Estimates, from a fitted model

# ML-estimated band gap E_g [eV]; ML-estimated formation enthalpy [eV/at.]; ML-estimated room-temperature thermal conductivity [W/(m K)]; ML-estimated temperature of fusion [K]; ML-estimated volume modulus [GPa]
K₃Sb₀.₂As₀.₈: 0.9 -0.49 0.91 1018 14.8
TiRhSb: 1.4 -0.9 14.3 1792 139
Sc0.05Zr0.95Se2: 1.1 -1.5 4.93 1633 36.6
Rb₂CdSn₃Te₈: 1.1 -0.50 0.445 802 15.3
CsDyHgS₃ (No. 63): 3.1 -1.5 0.75 1315 33.3
EuGaCuCl₂: 1.9 -1.5 2.33 934 42.3
BaCu₂SnS₀.₁₁Se₃.₈₉: 1.6 -0.9 0.70 1114 43.3
Ge₀.₀₁SeTl₀.₉₉: 0.78 -0.30 0.436 812 25.5
CuSbSeF₂: 1.8 -1.3 0.94 762 41.9
YTlS₂: 2.1 -1.7 1.46 1578 48.5
LiAg₃TiSe₄: 1.7 -0.69 0.63 1065 35.6
KHoSiS4: 3.6 -1.6 1.45 1355 29.1
TiRhS0.06Se0.94: 0.38 -0.9 2.68 1599 138
Cs11Nd3SnBr24: 3.8 -2.0 0.365 942 12.2
Zn₀.₈₅Be₀.₁₅GeAs₂: 1.2 -0.22 7.0 1125 71
Cd2NiSeS2: 1.3 -0.60 1.33 1269 62